Task: estimate the ML-r²SCAN result for tetragonal Sr2Pt4AlSb3 (space group P-4m2, #115).
Answer: predicted band gap 0.00 eV

Task: estimate the ML model of the study of adsorption in HSE06+D4 (starting from r2SCAN's structures) result for the (102) surface of YbGe2 (space group I41/amd).
Answer: adsorption energy of H by HSE06+D4 -0.16 eV